Machine-learning estimates, not calculations

crystal  space group  system  functional  result
m-HfO2  -  1NN complex of substitutional Mo on the Hf site with the Sn-on-Hf substitution  surrogate HSE06  binding energy (Fermi level at the host's own trapped hole's level) 0.09 eV
α-Al2O3  -  nearest-neighbour pair of Ti occupying one Al site and the Fe_i defect  estimated HSE06  binding energy of the +2 complex -0.24 eV
bulk hexagonal BN  -  first-neighbour pair formed by an extra Ni atom between lattice sites and F at an interstitial site  ML-estimated HSE06  charge-neutral pair binding energy 3.41 eV
CuAu-I ordered InGaAs2  P-4m2  complex of Te occupying one As site and P substituting for Ga at nearest-neighbour separation, an ordered alloy  estimated HSE06  binding energy (positive if they attract) (Fermi level at the conduction band's bottom) 0.5 eV
wurtzite AlN  P63mc  Mn substituting for Al paired with O occupying one N site at nearest-neighbour distance  estimated HSE06  reaction energy gain for Mn_Al(-1) + O_N(0) → Mn_Al–O_N(-1) 0.99 eV
zircon, ZrSiO4  -  Zr on Si's site next to interstitial N  ML-predicted HSE06  binding energy associated with Zr_Si(0) + N_i(0) → Zr_Si–N_i(0) 0.5 eV
hexagonal La2O3  P-3m1  Y atom occupying a La site beside a C_La substitution  ML-HSE06  charge-conserving binding energy for C_La(+1) + Y_La(0) → C_La–Y_La(+1) 0.38 eV
germanium  -  complex of substitutional Si on the Ge sublattice and a N_i interstitial  ML-predicted HSE06  binding energy (positive if they attract) (Fermi level at the conduction band's bottom) 0.54 eV
HfZrO4  Pc  silicon in place of one zirconium atom beside lithium replacing a hafnium atom, an ordered alloy  ML-estimated HSE06  binding energy associated with Li_Hf(-1) + Si_Zr(0) → Li_Hf–Si_Zr(-1) 1.08 eV
zinc-blende CdTe  -  complex of S replacing a Te atom and a H_i interstitial  ML-predicted HSE06  binding energy (attraction positive) for S_Te(0) + H_i(-1) → S_Te–H_i(-1) 0.42 eV
monoclinic ZrO2  P21/c  Ca at a Zr site next to Hf in place of one Zr atom  estimated HSE06  neutral complex dissociation energy 0.02 eV
α-GaN  -  O in place of one N atom next to Y on the Ga site  ML-estimated HSE06  energy gain upon O_N(+1) + Y_Ga(0) → O_N–Y_Ga(+1) 0.45 eV
4H-SiC  -  S on the Si sublattice in the first coordination shell of one N atom in place of a host C atom  ML-HSE06  binding energy for N_C(+1) + S_Si(+2) → N_C–S_Si(+3) -1.65 eV
β-Ga2O3  -  complex of a Cu interstitial and an O atom at an interstitial site  ML-estimated HSE06  charge-conserving binding energy for Cu_i(+2) + O_i(0) → Cu_i–O_i(+2) 0.26 eV
c-BAs  -  yttrium on the boron site next to a nickel interstitial  ML-HSE06  charge-conserving binding energy for Y_B(0) + Ni_i(0) + h⁺ → Y_B–Ni_i(+1) 0.17 eV
bulk 2H-WSe2  -  Li on the W sublattice immediately neighbouring Ta occupying one W site  estimated HSE06  pair binding energy at total charge +1 0.79 eV